The numbers that follow are not calculations or measurements: all are machine-learned estimates of what the specified method would give. Some random noise has been added.

Note that the ML-estimated DFT-HSE06 binding energy of the complex (> 0 is attractive) for neutral defects for interstitial B next to interstitial Mn in hexagonal La2O3 (P-3m1) is 2.41 eV.
Entry for a Cr interstitial defect complexed with a Pd interstitial defect in θ-Al₂O₃ (C2/m): ML-estimated DFT-HSE06 association energy (neutral pair from neutral constituents, positive = bound) = 1.8 eV.
What does ML-estimated DFT-HSE06 give for the binding energy (positive if bound) for neutral defects of an interstitial Mn atom paired with an interstitial H atom in cubic Sc2O3 (No. 206)? about 1.2 eV.
In the ML-estimated DFT-HSE06 description of Mg on Hf's site next to interstitial Co in HfZrO4 (Pc, an ordered alloy), the E_bind (energy cost of separating the pair) for neutral defects is about 5.7 eV.
Using ML-estimated DFT-HSE06, we find that the complex binding energy (neutral defects, isolated defects minus complex) for a defect pair of the F interstitial and Si substituting for O in monoclinic gallia is 2.7 eV.
[ML-estimated DFT-HSE06] The E_b (> 0 is attractive) for neutral pair from neutral constituents for Al on Ga's site next to vanadium on Ga's site in zinc-blende GaAs (F-43m) is about 0.6 eV.
If you need the association energy (neutral pair from neutral constituents, positive = bound) for the (P(O)–Zn(i)) defect complex in rutile tin(IV) oxide, ML-estimated DFT-HSE06 gives about 1.47 eV.
The short answer is that the ML-estimated DFT-HSE06 binding energy of the complex (energy cost of separating the pair) for neutral defects for Cl on O's site next to interstitial vanadium in rutile GeO2 (P42/mnm) is -0.86 eV.
For reference, the ML-estimated DFT-HSE06 binding energy of the complex for neutral pair from neutral constituents (positive means attraction) for Re on Ga's site next to Ru on Ga's site in zinc-blende GaAs (F-43m) is about 0.3 eV.
The E$_b$ (neutral pair from neutral constituents, > 0 is attractive) that ML-estimated DFT-HSE06 assigns to a pair made of a vanadium interstitial defect and a tungsten-for-gallium substitution in beta-Ga$_2$O$_3$ is about 0.4 eV.
Result for a Mo_i-P_Te pair in zinc telluride ZnTe, ML-estimated DFT-HSE06 level, pairing energy (positive if bound) for neutral pair from neutral constituents: about 2.0 eV.
Using ML-estimated DFT-HSE06, we find that the binding energy (positive if they attract) (between neutral defects) for a vacancy of Ga next to interstitial Mn in zinc-blende GaAs (F-43m) is 4.1 eV.
For a defect pair of iron on the zinc site and a sulfur interstitial (Fe_Zn–S_i) in indium gallium zinc oxide (#10, ordered alloy), the ML-estimated DFT-HSE06 complex binding energy (positive if bound) for neutral defects is 2.7 eV.
